Surrogate-model predictions

Calculations on Cmce P (010) covered by Cmc21 Ca3Ti2O7 (100) with ML-estimated r2SCAN+rVV10 yield an interfacial work of separation of 0.45 J m-2.